formula	symmetry	theory	ideal PCE at 0.5 μm absorber thickness (direct transitions only) [%]
Ge$_{9}$H$_{6}$AlO$_{8}$	P$\bar{1}$	ML-r²SCAN+rVV10 shifted to the HSE06 gap	5
CoBO$_{3}$	P2$_{1}$/c	ML-r²SCAN+U shifted to the HSE06 gap	3